Estimates only: a machine-learned model predicted what each named method would give, and no value below is a calculation or measurement. Some random noise has been added.

The entry for a pair of adjacent defects in silicon comprising the Cu interstitial and P occupying one Si site records the ML-predicted HSE06 binding energy (drop in energy from two distant neutral defects to one neutral pair) as about 0.5 eV.
The table lists the ML-predicted r2SCAN+rVV10 work of adhesion (energy per area to part the interface into relaxed surfaces, leaving the impurity where the energy is lower) for the interface between Ag(111) and rock salt-type TaN(001) containing a sheet density of 5.7e14 B atoms per cm² (remark: this method has passed no lab check, and failed one on pairs that react) as 2.29 J/m2.
This section concerns Ru(0001) on Ti-ended PbTiO3(100) (tetragonal perovskite structure) with 1.1e15 atoms/cm² of Cl trapped beneath the film (remark: this method failed a lab check: a work of adhesion's change between two substrates), whose relaxed work of adhesion in ML-predicted r2SCAN+rVV10 is 0.7 J/m2.
The ML-predicted r2SCAN result for the segregation energy (energy change on moving the dopant from inside the semiconductor to its most stable interface site) of an interstitial vanadium atom at the interface of SiGe(001) with an overlayer of Pt3Si (cementite type) (remark: an idealized interface) is -2.3 eV.
With the ML-predicted HSE06 functional, the capture energy (drop in energy on adding one neutral interstitial to the neutral cluster) for a single Ni interstitial attached to a dopant-vacancy complex of composition In2V in Si works out to about 2.0 eV.
For rutile-type MgF2(100) coated with NiAl(110), with Mn at 0.21 monolayer coverage at the boundary (remark: this method failed a lab check: a work of adhesion's change between two substrates), ML-predicted r2SCAN+rVV10 gives the relaxed adhesion energy (work per area to split the interface, minimized over which surface keeps the impurity) as about 0.8 J/m2.
